Machine-learning estimates, not calculations

Task: estimate the ML-estimated r2SCAN+rVV10 result for Pt2Ge3 (001) [Pnma]/Sn (100) [I4_1/amd].
Answer: work of separation W_sep 1.55 J m⁻²

Q: What does ML-estimated r2SCAN+rVV10 give for Ir (111)/BaO-terminated BaTiO3 (001) (remark: this method failed a lab check: a work of adhesion's change between two substrates)?
A: The work of separation W_sep is 0.96 J m⁻².